Compound  Symmetry  Case  Theory  Remark  Result
film of orthorhombic ZnCl2(100) on cubic BaSnO3(110), lattice match 2  -  -  ML-r2SCAN+rVV10 with HSE06 band edges  -  valence-band offset (ZnCl2 minus BaSnO3) -0.41 eV
monoclinic CuF2·2H2O  C2/m  -  ML-r2SCAN+U+rVV10  -  predicted band gap 2.90 eV
monolayer WSi2N4 on ZrN(100)  -  -  ML-r2SCAN+rVV10  -  work per unit area to rigidly separate the interface 0.61 J/m^2
Pd in the Ti matrix (T = 550 K)  -  -  ML-r²SCAN  -  free energy of solute segregation to grain boundaries -0.33 eV
Ga0.0625Al0.9375As/Al0.375Ga0.625As0.8125P0.1875 heterojunction, strained to GaAs (001)  -  -  ML-HSE06 + SOC  this method failed a lab check  conduction-band offset (Al0.375Ga0.625As0.8125P0.1875 minus Al0.9375Ga0.0625As) 0.20 eV
cubic LaZn(111) on cubic Ca3PN(110)  -  -  ML-r2SCAN+rVV10  this method failed a lab check  work of separation 1.49 J/m^2
cubic PdGa(111) on tetragonal BaHfN2(001)  -  -  ML-r2SCAN+rVV10  this method failed a lab check  work of separation 1.64 J/m^2
tetragonal elemental tin  I4/mmm  dilute Si solute  ML-r²SCAN  -  enthalpy of dissolution of the solute from its elemental form 1.04 eV
P-4m2 AlInP2(112) [zincblende (110)] on P-1 CaGe2O5(10-1)  -  -  ML-r2SCAN+rVV10 with HSE06 band edges  -  valence-band offset (AlInP2 minus CaGe2O5) 2.48 eV
I4/mmm Ba2HfS4(001) on I41/amd YPO4(110), fit 2  -  -  ML-r2SCAN+rVV10  this method failed a lab check  work of separation 0.57 J/m^2
Ga0.8125Al0.1875N/In0.25Al0.3125Ga0.4375N heterojunction, strained to GaN (0001)  -  -  ML-HSE06 + SOC  this method failed a lab check  valence-band offset (Al0.1875Ga0.8125N minus In0.25Al0.3125Ga0.4375N) -0.19 eV
PdBi2–1L MoSSe (S side down) interface  -  -  ML-r2SCAN+rVV10 with HSE06 band edges  this method failed a lab check  n-type SBH 0.19 eV
orthorhombic PbTl2Sb(110) surface  Pbcm  -  ML-r2SCAN+rVV10  -  E_vac − E_F 3.83 eV
rhombohedral Zn2Rh7Y3(01-18) surface  R-3m  -  ML-r²SCAN  -  surface energy 1.78 J/m^2
GaAs/ZnSe0.5S0.5 heterojunction, strained to GaAs (001)  -  -  ML-HSE06 + SOC  this method failed a lab check  valence-band offset (GaAs minus ZnS0.5Se0.5) 1.08 eV
Sc in Cu at 900 K  -  -  ML-r²SCAN  -  free energy of solute segregation to grain boundaries -0.78 eV
cubic Cu3VS4(110) on orthorhombic CdP2(100)  -  -  ML-r2SCAN+rVV10  this method failed a lab check  work of separation 0.85 J/m^2
rhombohedral CaSnF6(01-12) on orthorhombic Ca2Si(100)  -  -  ML-r2SCAN+rVV10  this method failed a lab check  work of separation 1.87 J/m^2
orthorhombic Ir5Mn2W  Cmmm  neutral Mn vacancy, Mn-rich  ML-r²SCAN  -  ΔE_f 2.82 eV
monoclinic GaCo2As  P21  -  ML-r²SCAN  -  shear modulus G 76 GPa
melt-quenched amorphous (SrO)0.42(GeO2)0.37(MgO)0.21  -  -  ML-r²SCAN  a learned potential made the glass  ΔE_f -2.72 eV/atom
Cd3SeS2  Cc  interstitial Se  ML-r2SCAN with HSE06 band edges  further charges may be stable  ε(+/0) − E_v 0.57 eV
SrZrO3/Sr0.5Ca0.5Hf0.75Sn0.25O3 heterojunction, strained to SrTiO3 (001)  -  -  an ML model of a dielectric-dependent hybrid + SOC  this method failed a lab check  valence-band offset (SrZrO3 minus Sr0.5Ca0.5Hf0.75Sn0.25O3) 0.14 eV
cubic Bi3Sn5As6P3O37  P213  -  ML-r2SCANh  without LO-TO splitting  top zone-centre optical mode 1120 cm⁻¹